Neural-network predictions for possibly hypothetical materials (not simulated directly)

Within ML-DFT-r2SCAN, C8H13N2O5P (space group Pc) is found to have a Tr(κL)/3 of the isotopically pure material at room temperature (BTE, r2SCAN functional) of 1.42 W/m-K.

Within ML-r2SCAN+rVV10, Cs2PtSe2 (space group Immm) (temperature: 300) is found to have a Tr(κL)/3 of the isotopically pure material at room temperature (BTE, r2SCAN functional) of 2.38 W/m-K.

Within ML-r2SCAN+rVV10, strontium beryllium arsenide (Sr2BeAs2) (space group Cmc21, no. 36) is found to have a Tr(κL)/3 of the isotopically pure material at room temperature (BTE, r2SCAN functional) of 3.11 W/m-K.

Within ML-DFT-r2SCAN, GdHS2 (space group P21/m, no. 11) is found to have a Tr(κL)/3 of the isotopically pure material at room temperature (BTE, r2SCAN functional) of 3.15 W/m-K.

Within ML-DFT-r2SCAN, Be3S2Te (space group Cmc21, no. 36) (temperature: 300) is found to have a Tr(κL)/3 of the isotopically pure material at room temperature (BTE, r2SCAN functional) of 39 W/m-K.

Within ML-DFT-r2SCAN, TlAsS4 (space group I41/acd) (at 300 K) is found to have a lattice contribution to thermal conductivity in the isotopically pure limit of 0.41 W/m-K.

Ca2F2Fe2OS2 (space group I4/mmm, no. 139) (at 300 K) was studied in ML-DFT-r2SCAN, where its lattice contribution to thermal conductivity in the isotopically pure limit equals 3.2 W/m-K.

Within ML-r2SCAN+rVV10, barium bismuth phosphide (Ba3BiP) (space group Pmmn, no. 59) (at 300 K) is found to have a lattice contribution to thermal conductivity in the isotopically pure limit of 0.67 W/m-K.

CrO18PbTi3V4 (space group P63/mmc, no. 194) (at 300 K) was studied in ML-r2SCAN+U, where its lattice contribution to thermal conductivity in the isotopically pure limit equals 2.05 W/m-K.

Within ML-r2SCAN+U, CaSi4O9 (space group P21/c) (at 300 K) is found to have a lattice contribution to thermal conductivity in the isotopically pure limit of 2.90 W/m-K.

Within ML-DFT-r2SCAN, BrK3Mo2O7 (space group P63/mmc, no. 194) (at 300 K) is found to have a lattice contribution to thermal conductivity in the isotopically pure limit of 0.59 W/m-K.

RbMgAlP2 (space group P2/m) (temperature: 300) was studied in ML-DFT-r2SCAN, where its Tr(κL)/3 of the isotopically pure material at room temperature (BTE, r2SCAN functional) equals 4.9 W/m-K.

Within ML-DFT-r2SCAN, yttrium tungsten nitride (YWN3) (space group P21/m, no. 11) (at 300 K) is found to have a lattice contribution to thermal conductivity in the isotopically pure limit of 10.6 W/m-K.

CuDy2O11P2Sr2 (space group P1, no. 1) (at 300 K) was studied in ML-DFT-r2SCAN, where its lattice contribution to thermal conductivity in the isotopically pure limit equals 2.03 W/m-K.

Within ML-DFT-r2SCAN, B6GeKNaP (space group R3, no. 146) (temperature: 300) is found to have a Tr(κL)/3 of the isotopically pure material at room temperature (BTE, r2SCAN functional) of 13.6 W/m-K.

Ag2GeMgS4 (space group C2/m, no. 12) was studied in ML-r2SCAN+rVV10, where its Tr(κL)/3 of the isotopically pure material at room temperature (BTE, r2SCAN functional) equals 0.98 W/m-K.